Estimates, from a fitted model

For each compound: ML-estimated ionization potential [electron-volts]; ML-estimated bulk modulus [GPa]; ML-estimated formation enthalpy [eV/atom]; ML-estimated static dielectric constant; ML-estimated volume per atom [Å³]
AlC4LiMn2S8, 6.67, 31.7, -0.45, 6.7, 21.7
RbLi2Sb, 3.02, 17.7, -0.62, 11.5, 28.5
Nb1.94Ta0.06Tl4S11, 5.76, 22.6, -0.57, 16.9, 25.7
Ar0.9Ga0.1, 10.13, 4.93, -0.66, 3.22, 35.1
Ag4Be6S11Zn3, 6.58, 86, -0.8, 8.4, 17.14
As3KZn4, 3.46, 37.8, -0.37, 17.7, 22.0